These calculated values have been blurred a little, so none is exact

1. 3C-silicon carbide, platinum diffusing interstitially, doubly positive: approximate hybrid DFT (HSE06) 3D migration barrier 1.81 eV